1. lanthanum monosilicide/α-Ga₂O₃ (0001) Schottky junction: ML-DFT-r2SCAN interfacial energy σ -4.50 J/m^2
2. tungsten diboride/Ga₂AsSb (110) Schottky junction: ML-DFT-r2SCAN interfacial energy σ 1.67 J/m^2
3. Ti2Pd on AlP(001): ML-DFT-r2SCAN interfacial energy σ 0.29 J/m^2
4. TaPd₃/cadmium selenide (0001) Schottky junction: ML-DFT-r2SCAN interfacial energy σ 0.79 J/m^2
5. titanium diboride/aluminum phosphide (001) Schottky junction: ML-DFT-r2SCAN interfacial energy σ 2.13 J/m^2
6. HfSi2 on ZnO(000-1): ML-DFT-r2SCAN interfacial energy σ -3.13 J/m^2
7. LaSe on H-terminated diamond(111): ML-DFT-r2SCAN interfacial energy σ -0.36 J/m^2
8. ErAu₂/indium arsenide (100) Schottky junction: ML-DFT-r2SCAN interfacial energy σ 0.29 J/m^2
9. ditungsten boride/cadmium selenide (000-1) Schottky junction: ML-DFT-r2SCAN interfacial energy σ 1.86 J/m^2
10. Hf₃Rh₅/CdZnTe₂ (001) Schottky junction: ML-DFT-r2SCAN interfacial energy σ 0.92 J/m^2
11. Nb on GaSb(110): ML-DFT-r2SCAN interfacial energy σ 0.48 J/m^2
12. platinum ditelluride/SiGe (110) Schottky junction: ML-DFT-r2SCAN interfacial energy σ 0.52 J/m^2